These calculated values have been blurred a little, so none is exact

approximate HSE06 gives F in an interstitial position next to a S-for-O substitution in monoclinic hafnium oxide (remark: S_O–F_i can rearrange into a lower defect; F_i can rearrange into a lower defect) an E$_b$ (positive if bound) for ($\mathrm{S_{O}}$-$\mathrm{F_{i}}$)′ from $\mathrm{S_{O}}^{×}$ + $\mathrm{F_{i}}$′ of 0.2 eV.

approximate HSE06 predicts that a Zn-for-Al substitution next to a Be-for-Al substitution in aluminum nitride (AlN) has an E(-1/-2) - E$_{VBM}$ of 2.21 eV.

approximate HSE06 predicts that a Sc-for-Zr substitution next to a Cl-for-O substitution in m-zirconia has an E$_{CBM}$ - E(+2/0) of 3.87 eV.

approximate r2SCAN predicts that S migration by the interstitial mechanism in Ga2O3 [C2/m] (β-phase, charge 0) has a [0 1 0] migration barrier of 0.73 eV.

approximate HSE06 predicts that a N-for-O substitution next to a Cu-for-Zn substitution in zinc oxide (ZnO) has an acceptor ionization energy (0/-1) of 1.59 eV.

approximate HSE06 gives Si on the C site next to an Al-for-Si substitution in 4H-silicon carbide [P6$_3$mc] (remark: Al_Si–Si_C(+4) may not be converged) an E(+4/+1) - E$_{VBM}$ of -0.21 eV.

approximate HSE06 predicts that a Zr-for-Si substitution next to a B-for-Si substitution in alpha-quartz silica has an E$_b$ (positive if bound) for neutral pair from neutral constituents of 0.65 eV.

approximate HSE06 predicts that Sn at a substitutional site next to S at a substitutional site in diamond (carbon) (remark: S_C–Sn_C(0) has rearranged away from the named sites; the host may rearrange around S_C–Sn_C(0); S_C–Sn_C(0) may not be converged) has an E$_b$ (positive if bound) for neutral pair from neutral constituents of 0.35 eV.

approximate HSE06 predicts that P on the In site next to an O-for-P substitution in indium phosphide (InP) has an E$_b$ (positive if bound) for E$_F$ at the CBM of 1.96 eV.

approximate HSE06 predicts that a Sr-for-Hf substitution next to a La-for-Hf substitution in HZO (HfZrO$_4$) [Pc] (an ordered alloy) has an E$_b$ (positive if bound) for ($\mathrm{La_{Hf}}$-$\mathrm{Sr_{Hf}}$)′′′ from $\mathrm{La_{Hf}}$′ + $\mathrm{Sr_{Hf}}$′′ of -0.48 eV.

approximate HSE06 predicts that F on O's site next to N on O's site in cubic Sc2O3 [Ia-3] has an E(-1/-2) - E$_{VBM}$ of 5.71 eV.

approximate HSE06 predicts that F in an interstitial position next to a Fe-for-Ga substitution in gallium nitride (GaN) (remark: Fe_Ga–F_i can rearrange into a lower defect) has an acceptor ionization energy (0/-1) of 1.4 eV.

approximate HSE06 gives interstitial O next to a Ge-for-Al substitution in alpha-alumina an E$_b$ (positive if bound) for ($\mathrm{Ge_{Al}}$-$\mathrm{O_{i}}$)′ from $\mathrm{Ge_{Al}}^{•}$ + $\mathrm{O_{i}}$′′ of 1.3 eV.

approximate HSE06 predicts that a vacancy on the Se sublattice next to a Cl-for-Se substitution in 2H-tungsten diselenide [P6$_3$/mmc] has an E$_b$ (positive if bound) for ($\mathrm{Cl_{Se}}$-$\mathrm{V_{Se}}$)′ from $\mathrm{Cl_{Se}}^{×}$ + $\mathrm{V_{Se}}$′ of 1.1 eV.

approximate HSE06 gives a Nb-for-Ti substitution next to a Mg-for-Ti substitution in anatase titanium dioxide [I4$_1$/amd] (remark: the host may rearrange around Mg_Ti–Nb_Ti(+1)) an E(+1/-1) - E$_{VBM}$ of 0.43 eV.

approximate HSE06 gives a Zr-for-La substitution next to a Si-for-La substitution in hexagonal lanthanum oxide (remark: the host may rearrange around Si_La–Zr_La(0); the host may rearrange around Si_La–Zr_La(-2)) an E$_{CBM}$ - E(0/-2) of 0.65 eV.